BeIr on amorphous HfO2 by ML-r²SCAN (remark: a learned potential made the glass; this method failed a lab check) => effective work function of the metal on the dielectric 4.16 eV
Al2O3 with a crystalline Al3Ti metal gate, interfacial oxygen 7 nm⁻² by ML-r²SCAN (remark: a learned potential made the glass; this method failed a lab check) => effective work function of the metal on the dielectric 3.49 eV
HfO2 with a CoNi metal gate by ML-r²SCAN (remark: a learned potential made the glass; this method failed a lab check) => effective work function of the metal on the dielectric 4.32 eV
SiO2 with a Ti metal gate by ML-r²SCAN (remark: a learned potential made the glass; this method failed a lab check) => effective work function of the metal on the dielectric 3.75 eV
CoAu on amorphous HfO2 by ML-r²SCAN (remark: a learned potential made the glass; this method failed a lab check) => effective work function of the metal on the dielectric 4.69 eV
HfO2 with a TiZn metal gate, interfacial oxygen 2 nm⁻² by ML-r²SCAN (remark: a learned potential made the glass; this method failed a lab check) => effective work function of the metal on the dielectric 3.78 eV
HfO2 with a crystalline Nb3W metal gate, interfacial oxygen 2 nm⁻² by ML-r²SCAN (remark: a learned potential made the glass; this method failed a lab check) => effective work function of the metal on the dielectric 3.86 eV
HfO2 with a Cr3Bi metal gate by ML-r²SCAN (remark: a learned potential made the glass; this method failed a lab check) => effective work function of the metal on the dielectric 4.10 eV
largely disordered NiSc on amorphous Al2O3 by ML-r²SCAN (remark: a learned potential made the glass; this method failed a lab check) => effective work function of the metal on the dielectric 3.39 eV
Al2O3 with a Hf3Be metal gate by ML-r²SCAN (remark: a learned potential made the glass; this method failed a lab check) => effective work function of the metal on the dielectric 3.66 eV
ZrO2 with a RuY metal gate by ML-r²SCAN (remark: a learned potential made the glass; this method failed a lab check) => effective work function of the metal on the dielectric 3.57 eV
HfO2 with a crystalline WSnN2 metal gate, interfacial oxygen 4.5 nm⁻² by ML-r²SCAN (remark: a learned potential made the glass; this method failed a lab check) => effective work function of the metal on the dielectric 4.74 eV
largely disordered HfY on amorphous Al2O3 with 7 O/nm² between them by ML-r²SCAN (remark: a learned potential made the glass; this method failed a lab check) => effective work function of the metal on the dielectric 3.09 eV
Al2O3 with a crystalline Ta3NbN4 metal gate by ML-r²SCAN (remark: a learned potential made the glass; this method failed a lab check) => effective work function of the metal on the dielectric 4.99 eV
Al2O3 with a crystalline Hf3ScN4 metal gate by ML-r²SCAN (remark: a learned potential made the glass; this method failed a lab check) => effective work function of the metal on the dielectric 4.91 eV
ZrO2 with a largely disordered Sc3Os metal gate, interfacial oxygen 7 nm⁻² by ML-r²SCAN (remark: a learned potential made the glass; this method failed a lab check) => effective work function of the metal on the dielectric 3.46 eV